Neural-network predictions for materials that may not exist (not simulated directly):

P-3m1 SrMg2N2(0001)/I-42d AgAlTe2(101) heterojunction; ML-r2SCAN+rVV10 with HSE06 band edges; valence offset (film less substrate): 0.13 eV
SrNdAlGeO6(1 0 1) surface (space group #15); ML-r²SCAN; surface energy: 1.44 J/m²